formula  space group  method  hole DOS mass mdh [m_e]
RbTeI3  P21/m  ML-r²SCAN+rVV10  4.0
K₄Sb₂TeP₂S₃  #99  ML-r²SCAN+rVV10  2.42
VSi₆₄  #166  ML-r2SCAN meta-GGA  1.37
Cs4Ho3BiO8  R-3m  ML-r²SCAN+rVV10  2.59
Sc2TiO5  Pnma  ML-r2SCAN meta-GGA  4.2
RbNbOBr4  C2  ML-r²SCAN+rVV10  5.7
RbPaH2Br8  P-1  ML-r²SCAN+rVV10  7.3
C₇H₉TiO₆Te  #99  ML-r²SCAN+rVV10  8.0
KAg₂TaS₄  #40  ML-r²SCAN+rVV10  1.74
BaTcO₄Cl  #12  ML-r²SCAN+rVV10  10.2
Na₃AsSe₄  #31  ML-r²SCAN+rVV10  2.47
BaYAgS3  Cmcm  ML-r²SCAN+rVV10  1.00
Mg2SiSe4  Pnma  ML-r²SCAN+rVV10  1.88
C₁₁H₁₀TiNO₄Pt  #2  ML-r²SCAN+rVV10  11.5
CoMnO₂F₂  #25  ML-r²SCAN+U+rVV10  6.2
fergusonite-type yttrium orthovanadate  -  ML-r2SCAN meta-GGA  3.85